{"compound": "La2SiO5 (10-1) covered by TbHg (110)", "method": "ML-r²SCAN+rVV10", "remark": "this method failed a lab check", "work of separation [J/m²]": 1.4}
{"compound": "zinc-blende BSb (100) covered by NbC (100)", "method": "ML-r²SCAN+rVV10", "remark": "this method failed a lab check", "work of separation [J/m²]": 1.5}
{"compound": "TiO2 (110) (P42/mnm) covered by CoAl2O4 (111)", "method": "ML-r²SCAN+rVV10", "remark": "this method failed a lab check", "work of separation [J/m²]": 1.5}
{"compound": "Y2Ti2O7 (100) covered by WSe2 (0001)", "method": "ML-r²SCAN+rVV10", "remark": "this method failed a lab check", "work of separation [J/m²]": 0.3}